Surrogate-model predictions

| formula | method | remark | result |
|---|---|---|---|
| film of Cmc2₁ Zn₂PN₃ (100) on Fddd RuAl₂ (101) | estimated r2SCAN+rVV10 | - | work of separation per unit area 1.97 J/m^2 |
| P-3m1 PdTe2(0001) on P6322 Ni3N(11-21) | estimated r2SCAN+rVV10 | - | work of separation per unit area 1.95 J/m^2 |
| film of Cmcm Y₃Ge₄ (001) on Fm3̄m Ir (111) | estimated r2SCAN+rVV10 | - | work of separation per unit area 3.72 J/m^2 |
| film of Pm3̄m TbHg (110) on Pmmn Ag₃Sn (100) | estimated r2SCAN+rVV10 | - | work of separation per unit area 1.9 J/m^2 |
| film of C2/m CoGe (001) on Fm3̄m Co (111) | estimated r2SCAN+rVV10 | - | work of separation per unit area 3.22 J/m^2 |
| film of Fddd InOF (101) on F4̄3m NbFeSb (110) | estimated r2SCAN+rVV10 | - | work of separation per unit area 1.83 J/m^2 |
| Pt(001) on C-ended Ti3AlC(111) (antiperovskite structure) | estimated r2SCAN+rVV10 | this method has passed no lab check, and failed one on pairs that react | interface separation energy 5.54 J/m^2 |
| film of R3̄c TeO₃ (011̄2) on Pm3̄m Ca₃SnO (110) | estimated r2SCAN+rVV10 | - | work of separation per unit area 4.12 J/m^2 |
| film of P2₁/c Pd₇Se₂ (101̄) on P6₃/mmc Nb₂GaC (0001) | estimated r2SCAN+rVV10 | - | work of separation per unit area 4.54 J/m^2 |
| Pm-3m NdCd(110) on R-3m CdCl2(0001) | estimated r2SCAN+rVV10 | this method failed a lab check: work of separation | work of separation per unit area 0.7 J/m^2 |
| film of Pm3̄m NdZn (111) on R3̄m Ca₂PI (101̄4) | estimated r2SCAN+rVV10 | this method failed a lab check: work of separation | work of separation per unit area 1.06 J/m^2 |
| film of Pm3̄m YZn (110) on P4/mcc TaTe₄ (100) | estimated r2SCAN+rVV10 | - | work of separation per unit area 1.66 J/m^2 |
| Fd-3m TiW(110) [bcc (110)] on I4/mcm W5Si3(100) | estimated r2SCAN+rVV10 | - | work of separation per unit area 3.42 J/m^2 |
| Pnma Ni2Si(001) on P4/mmm NbIr(101) | estimated r2SCAN+rVV10 | - | work of separation per unit area 4.38 J/m^2 |
| film of P3̄m1 PtSe₂ (0001) on P6₃/mcm Ti₅Si₃ (0001) | estimated r2SCAN+rVV10 | - | work of separation per unit area 2.19 J/m^2 |
| I4/mcm Ta2B(001) on Pm-3m KZnF3(100) | estimated r2SCAN+rVV10 | this method failed a lab check: work of separation | work of separation per unit area 2.04 J/m^2 |
| film of Fm3̄m Au (110) on R3̄m Sr₃V₂O₈ (011̄5) | estimated r2SCAN+rVV10 | this method failed a lab check: work of separation | work of separation per unit area 0.76 J/m^2 |
| film of Pnma MoO₃ (100) on R3̄m RbHoS₂ (112̄0) | estimated r2SCAN+rVV10 | - | work of separation per unit area 0.51 J/m^2 |
| film of P2₁3 CoSi (110) on Fm3̄m ThN (110) | estimated r2SCAN+rVV10 | - | work of separation per unit area 2.51 J/m^2 |
| film of Cmcm HfTe₅ (010) on F4̄3m GaAs (111)B | estimated r2SCAN+rVV10 | this method failed a lab check: work of separation | work of separation per unit area 0.38 J/m^2 |
| film of F4̄3m CdS (100) on Fm3̄m SrS (100) | estimated r2SCAN+rVV10 | - | work of separation per unit area 0.8 J/m^2 |
| film of P2₁/m Ir₄Si₅ (001) on Fm3̄m MgS (100) | estimated r2SCAN+rVV10 | this method failed a lab check: work of separation | work of separation per unit area 0.81 J/m^2 |